Properties predicted by machine learning:

Au2O2(SO4) [Pc] by ML-r2SCAN with spin–orbit coupling => valence spin splitting 25.94 meV
ScGaSiO5 [P42/m, tetragonal] by ML-r2SCAN with spin–orbit coupling => valence spin splitting 0.00 meV
Mg2P4H7C2N3 [P21/c, monoclinic] by ML-r2SCAN with spin–orbit coupling => valence spin splitting 0.00 meV
Tl2H6C5N2O6 [P-1, triclinic] by ML-r2SCAN with spin–orbit coupling => valence spin splitting 0.00 meV
AgPb(SbF4)F2 [P1] by ML-r2SCAN with spin–orbit coupling => valence spin splitting 10.12 meV
SrHfTeO6 [P312, trigonal] by ML-r2SCAN with spin–orbit coupling => valence spin splitting 11.19 meV
Na2SmO2(OH) [Pnma, orthorhombic] by ML-r2SCAN with spin–orbit coupling => valence spin splitting 0.00 meV
GaBi3C3S2O15 [P-1] by ML-r2SCAN with spin–orbit coupling => valence spin splitting 0.00 meV